Crystal	Space group	Method	Estimated electronic band gap [eV]
TlFe2Br8	C2/m	ML-HSE06 hybrid DFT	0.75
lanthanum orthotellurate	P21/c	ML-HSE06 hybrid DFT	5.42